Estimated by a model fitted to DFT

## baddeleyite-type HfO2, single Li interstitial and a single Ni interstitial on neighbouring sites
ML-predicted HSE06 results
fixed-charge binding energy for Li_i(+1) + Ni_i(-1) → Li_i–Ni_i(0): 0.55 eV